Rough figures, taken from calculations and perturbed at random.

The approximate r²SCAN value of the metastable (0/−) level relative to the valence band maximum for Al on Zr's site next to C on O's site in monoclinic ZrO2 (P21/c) is about 2.6 eV.
Next is Sr replacing Hf in HfO2 (Pca2_1), where approximate PBE0 puts the metastable (−/2−) level relative to the valence band maximum at 2.1 eV.
What does approximate HSE give for the metastable (−/2−) level relative to the valence band maximum of Ga on Mg's site next to interstitial H in MgO (Fm-3m)? about 6.05 eV.
Turning to the complex formed by a vacancy on the O sublattice and a vacancy on the O sublattice in wurtzite BeO, the approximate HSE metastable (3+/2+) level relative to the valence band maximum amounts to about 2.73 eV.
In the case of the complex formed by Si replacing Hf and Si replacing Hf in HfZrO4 (Pc, atomically ordered alloy) (remark: some electrons of Si_Hf–Si_Hf(-2) may be the host's own), the metastable (−/2−) level relative to the valence band maximum from approximate r²SCAN is about 3.63 eV.
With exchange and correlation described by approximate HSE, the metastable (2−/3−) level relative to the valence band maximum for the complex formed by B replacing Ga and O replacing As in zinc-blende GaAs (F-43m) (remark: B_Ga–O_As(-3) has rearranged away from the named sites) is 1.01 eV.
